Rough figures, taken from calculations and perturbed at random

wurtzite AlN [P63mc], C occupying one N site immediately neighbouring Zn at a site normally held by Al / approximate HSE06 / reaction energy gain for C_N(-1) + Zn_Al(-1) → C_N–Zn_Al(-2): -0.45 eV
wurtzite GaN, vacant Ga site paired with a V_N vacancy / approximate HSE06 / fixed-charge binding energy for v_Ga(-3) + v_N(+1) → v_Ga–v_N(-2): 3.29 eV
polar orthorhombic HfO2, empty Hf lattice site adjacent to a single H interstitial / approximate HSE06 (remark: v_Hf can rearrange into a lower defect) / binding energy (positive if they attract) (v_Hf(-2) + H_i(+1) → v_Hf–H_i(-1)): 1.96 eV
cubic GaAs, nearest-neighbor pair of Sn at a Ga site and an O_As substitution / approximate HSE06 (remark: the host may rearrange around O_As(-1)) / binding energy of the complex formed via O_As(-1) + Sn_Ga(+1) → O_As–Sn_Ga(0): 1.4 eV
4H-SiC, Ga_Si substitutional defect paired with Ge substituting for Si at nearest-neighbour distance / approximate HSE06 / binding energy for E_F pinned at the conduction band's bottom: -0.01 eV
silicon, nearest-neighbor pair of interstitial Co and Ga replacing a Si atom / approximate HSE06 / binding energy (positive if they attract) (Fermi level at the conduction band's bottom): 0.89 eV
2H-WSe2 [P63/mmc], complex of O in place of one Se atom and Re at a W site / approximate HSE06 (remark: the donor level of Re_W is probably too deep) / reaction energy gain for O_Se(0) + Re_W(0) → O_Se–Re_W(0): -0.12 eV
alpha-Al2O3 [R-3c], complex of a Ga atom occupying an Al site and Zn on the Al site / approximate HSE06 / binding energy (positive if they attract) (Ga_Al(0) + Zn_Al(+1) → Ga_Al–Zn_Al(+1)): 0.07 eV
β-Ga2O3, nearest-neighbour pair of one H atom in an interstitial position and a single O vacancy / approximate HSE06 / energy released by the reaction v_O(+2) + H_i(+1) → v_O–H_i(+3): -0.15 eV
rutile GeO2, single Ge vacancy in the first coordination shell of the Sb-on-Ge substitution / approximate HSE06 (remark: the host may rearrange around Sb_Ge–v_Ge(+1); v_Ge(0) can rearrange into a lower defect; the host may rearrange around v_Ge(0); v_Ge can rearrange into a lower defect) / energy lowering upon pairing, Sb_Ge(+1) + v_Ge(0) → Sb_Ge–v_Ge(+1): 0.61 eV
α-quartz SiO2, C-on-O substitution paired with substitutional C on the O site at nearest-neighbour distance / approximate HSE06 (remark: C_O–C_O(-4) may not be converged) / binding energy of the complex formed via C_O(-2) + C_O(-2) → C_O–C_O(-4): -2.36 eV
ZrSiO4 [I41/amd], complex of phosphorus on the silicon site and an extra, interstitial hydrogen atom / approximate HSE06 / binding energy (positive if they attract) (between neutral defects): 2.68 eV
HfSiO4 [I41/amd], Al_Si-Y_Hf complex / approximate HSE06 / binding energy (positive if they attract) (Al_Si(0) + Y_Hf(-1) → Al_Si–Y_Hf(-1)): 0.4 eV
rock-salt MgO, Ga occupying one Mg site adjacent to Sc substituting for Mg / approximate HSE06 / fixed-charge binding energy for Ga_Mg(+1) + Sc_Mg(+1) → Ga_Mg–Sc_Mg(+2): -0.44 eV
cubic Y2O3 [Ia-3], Al-on-Y substitution immediately neighbouring Ge occupying one Y site / approximate HSE06 / pair binding energy (Al_Y(0) + Ge_Y(+1) → Al_Y–Ge_Y(+1)): 0.51 eV
beta-Si3N4 [P63/m], complex of titanium replacing a silicon atom and a nitrogen vacancy / approximate HSE06 / energy released by the reaction Ti_Si(-1) + v_N(-2) → Ti_Si–v_N(-3): 1.47 eV
m-ZrO2, complex of aluminum replacing a zirconium atom and a H_i interstitial / approximate HSE06 / binding energy when E_F lies at the conduction band's bottom: 0.27 eV
anatase TiO2, complex of a single N atom replacing O and substitutional N on the O site at nearest-neighbour separation / approximate HSE06 (remark: a level of N_O–N_O may be missing) / fixed-charge binding energy for N_O(-1) + N_O(+5) → N_O–N_O(+4): 4.36 eV
InGaZnO4 [P2/m], complex of Al in place of one Zn atom and substitutional Ga on the Zn sublattice, an ordered alloy / approximate HSE06 / binding energy (positive if they attract) (Al_Zn(+1) + Ga_Zn(+1) → Al_Zn–Ga_Zn(+2)): -0.41 eV